Surrogate-model predictions

4H-silicon carbide (P6_3mc, #186), Li-on-C substitution adjacent to a Ge-on-Si substitution
functional: ML-predicted HSE
remark: shallow levels aren't counted
transition level ε(−/2−) measured from the VBM: 2.02 eV

baddeleyite-type hafnium oxide, Li-on-Hf substitution adjacent to a C-on-Hf substitution
functional: ML-predicted HSE
remark: shallow levels aren't counted
transition level ε(3−/5−) measured from the VBM: 4.88 eV

ZrO2 (P21/c), Ru migration by the interstitial mechanism, monoclinic, charge +2
functional: ML-predicted HSE
migration barrier: 3.63 eV

HfZrO4 (Pc), Al on Zr's site next to Sb on Zr's site, an ordered alloy
functional: ML-estimated HSE
E_bind for Fermi level at the conduction band minimum (positive = bound): 0.03 eV

argutite (germanium dioxide), missing O atom adjacent to a K-on-Ge substitution
functional: ML-predicted HSE
E_bind for neutral defects (positive = bound): 6.12 eV

IGZO (P2/m, #10), Re-on-In substitution adjacent to a Li-on-Ga substitution, ordered alloy
functional: surrogate HSE
remark: shallow levels aren't counted
transition level ε(2+/+) measured from the VBM: 1.63 eV

gallium nitride (P6_3mc, #186), diffusion of interstitial Cl, wurtzite, triply positive
functional: ML-r²SCAN
migration barrier: 1.44 eV

beta-Ga2O3 (C2/m), Si on O's site next to Ti on Ga's site
functional: estimated HSE
remark: shallow levels aren't counted
transition level ε(5+/3+) measured from the VBM: 1.8 eV

h-boron nitride, Na interstitial defect adjacent to a Ba-on-B substitution
functional: ML-HSE
remark: shallow levels aren't counted
transition level ε(+/0) measured from the VBM: 1.41 eV

wurtzite aluminum nitride, N self-interstitial adjacent to a Mo-on-Al substitution
functional: ML-predicted HSE
remark: shallow levels aren't counted
transition level ε(2+/+) measured from the VBM: 1.41 eV

α-quartz SiO2 (P3221), Sn on Si's site next to Sn on Si's site
functional: ML-estimated HSE
remark: shallow levels aren't counted
transition level ε(0/−) measured from the VBM: 5.94 eV

silicon (Fd-3m, #227), diffusion of interstitial W, diamond-cubic, singly negative
functional: surrogate r²SCAN
migration barrier: 1.53 eV

β-silicon nitride (P6_3/m, #176), Ga-on-Si substitution adjacent to a Ga-on-N substitution
functional: surrogate HSE
E_bind for Fermi level at the conduction band minimum (positive = bound): -1.08 eV

α-Al2O3 (R-3c), vacancy of Al next to interstitial C
functional: estimated HSE
E_bind for (V_Al-C_i) (q = +1) from V_Al (q = -3) + C_i (q = +4) (positive = bound): 6.31 eV